Learned estimates of DFT results for real and hypothetical materials (not first-principles results)

Sn3BN5 (P21/m)
functional: ML-r2SCAN
clamped-ion dielectric permittivity ε(∞): 6.74

Ga2O3/Ga2AsSb interface
functional: ML-r2SCAN with hybrid band edges
remark: a learned potential made the glass; this method failed a lab check
conduction band offset (barrier for electrons): 0.24 eV

β-Al1.5In0.5O3/β-Al0.75In0.5Ga0.75O3 on β-Al1.25Ga0.75O3(−201)
functional: an ML model of a dielectric-dependent hybrid+SOC
remark: this method failed a lab check
conduction band step from β-Al1.5In0.5O3 to β-Al0.75In0.5Ga0.75O3: -0.83 eV

GaHfRh2(102) surface (I4/mmm, #139)
functional: an ML model of the study of adsorption in HSE06+D4 (starting from r2SCAN's structures)
HSE06-D4 adsorption energy of CO: -1.87 eV

AgBiRb2(100) surface (Cmcm, #63), from the bulk band edges
functional: ML-r2SCAN+rVV10
VBM depth below vacuum: 1.96 eV

amorphous HfYOxNy (Hf:Y = 93:7, O:N = 54:46)
functional: ML-r2SCAN
remark: a learned potential made the glass
total dielectric constant (electronic + ionic): 24.4

P6_3/mmc Ti3AlC2 (0001) on a R-3m CuAlO2 (01-12) substrate
functional: ML-r2SCAN+rVV10
remark: this method failed a lab check
interface separation energy: 2.76 J/m^2

Ba3Lu2O8Zr (I4mm, #107)
functional: ML-r2SCAN
hole eff. mass: 1.96 m_0

O24Te7W (P-1, #2)
functional: ML-r2SCAN
predicted bandgap energy: 2.01 eV

AgSrZn (P-6m2, #187)
functional: ML-r2SCAN
ΔHf: -0.26 eV per atom

film of FeCu on Al2O3
functional: ML-r2SCAN
remark: a learned potential made the glass
unrelaxed W_sep: 1.14 J/m^2

CuFe2Ge (I4/mmm, #139)
functional: ML-r2SCAN
ρ(300 K): 16.4 uOhm cm

TiW2O8 (P-3m1), (10-10) surface, from the bulk band edges
functional: ML-r2SCAN
VBM depth below vacuum: 9.73 eV

CeNpP4Sr2 (P2/m, #10)
functional: ML-r2SCAN
G-modulus: 41.8 GPa

CMn3 (Pnma, #62)
functional: ML-r2SCAN
average linear thermal expansion coefficient at room temperature: 12.0 10⁻⁶/K

C2/m Sc2Si2O7(110) on Pbam Pb3O4(100)
functional: ML-r2SCAN+rVV10 with HSE06 band edges
valence band step from Pb3O4 to Sc2Si2O7: -1.51 eV